Estimated by a model fitted to DFT

When a pair made of Cu in an interstitial position and P substituting for Si in 4H-carborundum is calculated with estimated HSE06 hybrid DFT, the pair binding energy (neutral pair from neutral constituents, isolated defects minus complex) is 1.35 eV. When a pair made of interstitial O and Mn in an interstitial position in ferroelectric orthorhombic hafnium(IV) oxide is calculated with surrogate HSE06 hybrid DFT (remark: shallow levels aren't counted), the charge-state transition level (4-/3-) under the CBM is 0.3 eV.